Estimates, from a fitted model

For each compound: ML-estimated bandgap [eV]; ML-estimated highest phonon frequency [cm-1]; ML-estimated volume per atom V₀ [Å³]; ML-estimated total thermal conductivity [W m⁻¹ K⁻¹]; ML-estimated formation enthalpy [eV/at.]
Cd3ClIn6S10 (Pnma) 2.11, 330, 22.6, 1.26, -0.78
K4NaIO6 3.26, 620, 16.12, 1.22, -1.49
InH6C2TeB3 (Pnma, orthorhombic) 2.78, 3200, 13.40, 2.74, -0.15
BaSm2HgS5 2.25, 340, 24.9, 0.80, -1.92
Ge0.69W0.31S0.48Se1.52 1.39, 410, 25.0, 2.15, -0.40
B16.95P0.05H17S2 5.42, 2800, 10.32, 4.36, -0.20
CaCu2GeSe4 1.82, 290, 23.0, 0.94, -0.77
RbCaSiO3F 7.10, 1000, 15.28, 1.74, -3.26